These notes report only estimates from a machine-learned model of what the named methods would give, not calculations or measurements. Some random noise has been added.

We consider Be on the Si sublattice located at the Si (110)/WGe2 boundary (remark: an idealized interface), for which the ML-predicted r²SCAN segregation energy (final minus initial energy as the dopant leaves the semiconductor interior for the best interface site) is -1.0 eV.
Result for bismuth on the oxygen site complexed with an interstitial manganese atom in cuprite (Cu2O), ML-predicted HSE level, pairing energy (> 0 is attractive) for neutral pair from neutral constituents: about 2.28 eV.
Q: What is the ML-predicted HSE binding energy of the complex for neutral defects (positive = bound) for a pair made of a Re-on-Si substitution and a Nb-on-Ge substitution in zinc-blende SiGe (ordered alloy)? A: about 2.61 eV.
ML-predicted HSE | the Ti–W complex (Tiᵢ–Wᵢ) in diamond-cubic germanium (Fd-3m) | binding energy of the complex (positive if bound) for neutral pair from neutral constituents | 1.50 eV
